Estimated by a model fitted to DFT

crystal & theory & work of separation [J/m²] \\
\hline
tetragonal YSi$_2$(103) on a ScGe$_2$(010) substrate & estimated r2SCAN+rVV10 & 1.91 \\
RhSi(110) on a ThRh$_3$(110) substrate & estimated r2SCAN+rVV10 & 4.21 \\
Bi$_2$Al$_4$O$_9$(010) on a Sm$_2$O$_2$Se(01-11) substrate & estimated r2SCAN+rVV10 & 0.41 \\
TiAl(001) on a HoTl(110) substrate & estimated r2SCAN+rVV10 & 3.01 \\